Approximate values from a learned model for known or invented materials (not simulated directly)

Within ML-r2SCAN, Zr5Ge2P3Rh10 (Fm-3m) is found to have a shear modulus of 74 GPa.

Within ML-r2SCAN, YSc5Ti2Ni18Mo2 (P2_1/m, No. 11) is found to have an energy of formation of -0.4 eV/atom.

Within ML-r2SCAN, crystalline Os3Ta on amorphous HfSiO4 with 4.5 O/nm² between them (remark: a learned potential made the glass) is found to have a unrelaxed work of separation of 1.4 J/m².

MnFeH6C3O3 (P-1, No. 2) was studied in ML-r2SCAN, where its mean electron mass equals 14 m_e.

FeTlF5 (Immm, No. 71) was studied in ML-r²SCAN+U, where its mean electron mass equals 0.7 m_e.

Within ML-HSE06, the (010) surface of Rb3ReO5 (P212121) (from the bulk band edges) is found to have an ionization energy of 5.0 eV.

Within ML-HSE06, Ni2SnSb (Pmma) is found to have an estimated band gap of 0.0 eV.

Within ML-r2SCAN, amorphous SiO2/HfO2 with an oxide layer of 50% Ba and 50% Ra (remark: a learned potential made the glass; this method failed a lab check; the HfO2 is largely crystalline) is found to have a threshold shift of -1.27 V.

Within ML-r²SCAN+rVV10 with HSE06 band edges, P21/m HfTe3(001) on P42/nmc ZrO2(001) (remark: this method failed a lab check) is found to have an electron barrier of 2.1 eV.

amorphous Nb66Ge24B10 oxynitride with 50% N was studied in ML-r²SCAN with HSE06's shift (remark: a learned potential made the glass; this method failed a lab check), where its estimated Tauc gap equals 3.0 eV.

Li3Co3Ba2 (P-4m2, No. 115) was studied in ML-r²SCAN+rVV10, where its shear modulus equals 11 GPa.

Within ML-r2SCAN, GeAs3Rh4 (P-1, No. 2) is found to have a mean linear thermal expansion at 300 K of 9 ppm/K.

fcc Pt(111) grown on rhombohedral Sr2NI(0001) was studied in ML-r²SCAN+rVV10 (remark: this method failed a lab check), where its work of separation equals 0.7 J/m².

Within ML-HSE06, Rb3Ce3PuS8 (Fmm2, No. 42) is found to have an estimated band gap of 0.9 eV.

CaPd3Ge (P4mm) was studied in ML-r2SCAN, where its plasma frequency equals 4.4 eV.

Within ML-r²SCAN+rVV10, platinum(IV) sulfate (C2/m, No. 12) (at 300 K) is found to have an isotopically pure lattice thermal conductivity of 5 W/(m K).